## Ba₃CaNi₄Br₅F₁₅ (P2₁2₁2₁)
ML-r2SCAN+U results
hole mass: 4 m_e

## CuGa₃Sb₂Te₂ (P-4m2)
ML-HSE06 with spin-orbit coupling where it matters, averaged at 300 K, over all directions results
mean hole mass in HSE06: 0.3 mₑ

## V6AuSi (Pm-3)
ML-r²SCAN results
plasma frequency: 2.2 eV

## SrCa3Ge2 (Pmc21), Li on Sr's site
ML-r2SCAN with HSE06 band edges results
remark: further charges may be stable
transition level above valence band (0/-1): 0.0 eV

## TlGaO₃ (R3c), (11-20)-oriented surface
ML-r²SCAN results
ionization energy: 7.1 eV

## Li₂PdGe₄O₁₀ (P-1)
ML-r2SCAN+U results
electron effective mass: 1.3 electron masses

## Ca₃Ga₂I₉Cl₃ (Cmm2)
ML-HSE06 results
predicted band gap: 3.5 eV

## 4H-SiC(000-1) contacted by PdGa₅
ML-r2SCAN with HSE06 band edges results
remark: this method failed a lab check
electron barrier: 2.5 eV